# Properties predicted by machine learning for known or invented materials (not simulated directly)

Within ML-r2SCAN shifted to the HSE06 gap, NaFrF2 (space group C2/c, monoclinic) is found to have a predicted absorption onset energy minus bandgap of 0.184 eV.